# Neural-network predictions for possibly hypothetical materials

ML-DFT (r2SCAN) run on LaAuO3 [P21/m] finished: mh* = 2.1 mₑ
ML-r2SCAN, averaged at 300 K, over all directions run on rhombohedral Mg5Ge4Se9S2 [R-3m, No. 166] finished: average hole effective mass = 1.3 mₑ
ML-r2SCAN+rVV10 run on monoclinic MgSr2Br6 [P21/c, No. 14] finished: mh* = 4 mₑ
ML-DFT (r2SCAN) run on tetragonal Pa2SrK2O7 [I4/mmm, No. 139] finished: mh* = 1.8 mₑ
ML-r2SCAN+U run on orthorhombic H2MnSiO4 [Pnma, No. 62] finished: mh* = 13 mₑ
ML-DFT (r2SCAN) run on tetragonal SnSrF4 [P4/mmm, No. 123] finished: mh* = 2.8 mₑ
ML-r2SCAN+U run on trigonal V5Tl3O14 [P31m, No. 157] finished: mh* = 3.0 mₑ
ML-DFT (r2SCAN) run on orthorhombic Y2SiV4O15 [P21212, No. 18] finished: mh* = 11 mₑ
ML-DFT (r2SCAN) run on monoclinic CsVO5Se [P21, No. 4] finished: mh* = 13 mₑ
ML-DFT (r2SCAN) run on tetragonal CeUK2N4 [I-4m2, No. 119] finished: mh* = 1.3 mₑ
ML-DFT (r2SCAN) run on monoclinic Cd2Ge2Sb3P [C2, No. 5] finished: mh* = 0.23 mₑ
ML-r2SCAN+rVV10 run on RbK2LiCl4 [Cmcm] finished: mh* = 5 mₑ
ML-DFT (r2SCAN) run on orthorhombic MnZn2LaH8 [Pnnm, No. 58] finished: mh* = 2.7 mₑ
ML-DFT (r2SCAN) run on Li3AlRh2O6 [C2/m] finished: mh* = 5 mₑ
ML-r2SCAN+U run on Ba2Mn(HAsO4)2(H2AsO4)2 [Amm2] finished: mh* = 22 mₑ
ML-DFT (r2SCAN) run on tetragonal Hg6NaH4Cl9 [I41/a, No. 88] finished: mh* = 5 mₑ
ML-HSE06 with spin-orbit coupling where it matters, averaged at 300 K, over all directions run on orthorhombic InCa3As3 [Pnma, No. 62] finished: ⟨mh*⟩ (HSE06) = 0.4 mₑ
ML-r2SCAN+rVV10 run on orthorhombic HgNH2Cl [Pmma, No. 51] finished: mh* = 1.3 mₑ
ML-DFT (r2SCAN) run on rhombohedral MgHf4P6O24 [R-3, No. 148] finished: mh* = 12 mₑ
ML-r2SCAN, averaged at 300 K, over all directions run on monoclinic NaAuSe2O8 [C2/m, No. 12] finished: average hole effective mass = 4 mₑ
ML-r2SCAN+rVV10 run on monoclinic In2K3RbCl6 [C2/m, No. 12] finished: mh* = 9 mₑ
ML-r2SCAN+rVV10 run on Ni(SCN)2 [P-42m] finished: mh* = 1.7 mₑ
ML-r2SCAN+U+rVV10 run on monoclinic Ga2MnCl8 [C2/m, No. 12] finished: mh* = 11 mₑ
ML-DFT (r2SCAN) run on monoclinic Nb2P4O15 [P21, No. 4] finished: mh* = 14 mₑ
ML-r2SCAN+rVV10 run on tetragonal UK2S4 [I4/mmm, No. 139] finished: mh* = 1.0 mₑ
ML-r2SCAN+rVV10 run on monoclinic CoZn3S4 [C2/m, No. 12] finished: mh* = 1.8 mₑ
ML-r2SCAN+rVV10 run on cubic CoSc2Se4 [Fd-3m, No. 227] finished: mh* = 0.7 mₑ
ML-DFT (r2SCAN) run on RaMg2RuH8 [P42/mmc] finished: mh* = 4 mₑ
ML-r2SCAN+rVV10 run on tetragonal Ce2LiRb3S6 [I4/mcm, No. 140] finished: mh* = 2.3 mₑ
ML-r2SCAN+rVV10 run on rhombohedral MgSi2P2Cl2 [R3m, No. 160] finished: mh* = 0.8 mₑ
ML-r2SCAN+rVV10 run on monoclinic C8H4Br3N [P21/c, No. 14] finished: mh* = 5 mₑ
ML-r2SCAN+rVV10 run on trigonal TaH26C22Cl3O3 [P-3, No. 147] finished: mh* = 8 mₑ